A fitted model's guesses for materials that may not exist (not first-principles results)

Calculations on non-crystalline 44.8Al2O3–40ZrO2–15.2La2O3 (mol%) with ML-r2SCAN with HSE06's shift (remark: a learned potential made the glass; this method failed a lab check) yield an estimated Tauc band gap of 5.61 eV.
With ML-DFT (r2SCAN), we obtain for Rh6Au2Sn6Te [P3] an estimated energy band gap of 0.00 eV.